Estimates, from a fitted model

Columns: ML-estimated coefficient of thermal conductivity [W/m·K]; ML-estimated energy of formation [eV per atom]; ML-estimated polycrystalline bulk modulus [GPa]; ML-estimated Debye θ [K]
Mg$_{3}$As$_{1.99}$Te$_{0.01}$, 3.48 -0.76 52 324
KEu2Be4Cd4As7, 2.23 -0.55 52 251
Mn$_{3}$Ta$_{2}$Rb$_{6}$P$_{3}$O$_{25}$, 1.40 -2.30 39.1 284
Ti$_{3}$Sr$_{3}$Ge$_{5}$Te$_{4}$Se$_{10}$, 0.57 -0.98 35.9 203
Cu3VS3.52Se0.48, 2.99 -0.62 49.9 304
Ag2Se3Si, 0.216 -0.34 46.8 178
Pb$_{4}$Cs$_{5}$Br$_{13}$, 0.277 -1.47 13.9 117
P$_{2}$SeS$_{2}$, 2.26 -0.21 14.1 202
Sn$_{0.7}$Sb$_{0.3}$O$_{2}$, 36.5 -1.89 197 531
CaCd$_{5}$Te$_{6}$, 1.13 -0.68 38.6 151
ZnTe$_{2}$O$_{7}$, 5.2 -1.21 120 414
LaTiAgTe0.4O3.6, 1.21 -2.73 102 337
RbGdCsNiCl7, 0.71 -2.10 20.4 177
K3LaN2, 1.95 -0.39 35.3 243
cubic Na$_{0.98}$K$_{0.02}$F (space group Fm$\bar{3}$m), 12.2 -2.99 47.0 482
Cd$_{0.68}$Sr$_{0.32}$F$_{2}$, 2.03 -2.99 74 313